ML estimates for real and hypothetical materials (not first-principles results):

Sr2Ni4Zn3Bi (space group P-4m2) by ML-r2SCAN meta-GGA -> volume-normalised absorption cross-section of a small spherical particle in water over 700–1350 nm 5.23 μm²/μm³
NaP4N7 (space group Pnma) by ML-r2SCAN shifted to the HSE06 gap -> refractive index n in the crystallographic c direction at λ = 589 nm 1.97
BaHfSi3O9 (space group P-6c2), barium-site potassium by ML-r2SCAN with HSE06 band edges (remark: further charges may be stable) -> acceptor level (-1/0) below E_c 5.47 eV
Na2Ba6Si4O15 (space group P21/c), oxygen-site chlorine, in the growth that favours it most by ML-r2SCAN with HSE06 band edges (remark: further charges may be stable) -> defect formation energy at the valence band maximum (q = 0) 3.55 eV
La2Pt4SiGe3 (space group C2) by ML-r2SCAN meta-GGA -> λ at the reflectance dip 489 nm
CaIn2P2 (space group P63/mmc), phosphorus-site silicon by ML-r2SCAN with HSE06 band edges (remark: further charges may be stable) -> acceptor level (-1/0) below E_c 1.10 eV
CaPd2Ge (space group Pnma) by ML-r2SCAN meta-GGA -> volume 18.5 Å3/atom
Cr4SiNiPd4 (space group R-3m) by ML-r2SCAN meta-GGA -> solar-weighted absorptance of an optically thick sample 39.8 %
Ag2MnTe2 (space group Ibam) by ML-r2SCAN+rVV10 -> largest phonon DOS gap 18 cm-1
Ca2ScReO6 (space group P21/c) by ML-r2SCAN shifted to the HSE06 gap -> ideal PCE at 0.5 μm absorber thickness (direct transitions only) 23.5 %
BaCaU2Sn4O12 (space group P21/c) by ML-r2SCAN+rVV10 -> Young modulus 75 GPa
KGeSO4 (space group P31c) by ML-r2SCAN meta-GGA -> DOS-weighted average phonon frequency ω_av 405 cm-1
Cs3Mn2O8 (space group R-3m) by ML-r2SCAN+U -> magnetization 0.060 T
Fm-3m RbCl(100) on P-3m1 Ba5Nb4O15(0001) by ML-r2SCAN+rVV10 -> interface dipole 0.46 eV
Nb10CoPt8Rh (space group P4/mmm) by ML-r2SCAN meta-GGA -> smallest principal plasma frequency 4.16 eV
FeRuVO (space group P4/nmm) by ML-r2SCAN meta-GGA -> single-crystal elastic constant C12 163 GPa
MgNiZn4 (space group Pmma) by ML-r2SCAN meta-GGA -> imaginary dielectric function ε_2 (interband only) at 0.75 eV 53
LaMnCuSi2 (space group I-4m2) by ML-r2SCAN meta-GGA -> reflectance at the dip minimum 45.1 %
film of Fm-3m Ir(100) on F-43m BN(100) by ML-r2SCAN+rVV10 with HSE06 band edges (remark: this method failed a lab check) -> p-type barrier height 2.21 eV
Hf2ZrCoSb3Au2 (space group P31m) by ML-r2SCAN+rVV10 -> vibrational zero-point energy 23.9 meV atom⁻¹
Na2LiSbSe4 (space group Cm) by ML-r2SCAN, of the electrons alone, at long wavelengths -> optical anisotropy Δn 0.187
RbPbSbI6 (space group P312) by ML-r2SCAN shifted to the HSE06 gap + spin-orbit coupling -> direct absorption onset at α = 1 μm⁻¹ 2.37 eV
Ba3Al4O9 (space group R32) by ML-r2SCAN meta-GGA -> Θ_D from the first moment of the phonon DOS 734 K
Cs6TlGaSb4 (space group Cm) by ML-r2SCAN meta-GGA -> IR intensity of the most intense mode 246 km/mol
Zr4Fe7Sn (space group R-3m) by ML-r2SCAN meta-GGA -> absolute spin polarisation at the Fermi level 10.8 %
Rh4Ir5 (space group I4/mmm) by ML-r2SCAN meta-GGA -> single-crystal elastic constant C44 236.5 GPa
Ca3Ta4Se12F2 (space group R-3m) by ML-HSE06 hybrid DFT -> below-bandgap Fresnel reflectance 0.236
TlAs5S7 (space group P21/m) by ML-r2SCAN meta-GGA -> predicted E_g^dir (with SOC) 2.00 eV
La2B4Rh4CN (space group Cmc21) by ML-r2SCAN meta-GGA -> resistivity–mean free path product along the best axis 16.8 ×10⁻¹⁶ Ω m²
KLa4In2N3 (space group P21/m) by ML-r2SCAN meta-GGA -> Fermi-level density of states 0.316 per eV per atom
RbBa6Sc3HCl23 (space group P42/m) by ML-r2SCAN and HSE06 -> IR intensity of the most intense mode 2114 km/mol
Cu2ZnGeO4 (space group I-42m), at 300 K by ML-r2SCAN+rVV10 -> Wigner coherence term as a percentage of total κ_L 5.5